Machine-learning estimates, not calculations

{"compound": "Ca (001)/Ca-terminated CaZrO3 (010) interface", "method": "surrogate r2SCAN+rVV10", "remark": "this method failed a lab check: a work of adhesion's change between two substrates", "W_sep [J m⁻²]": 0.86}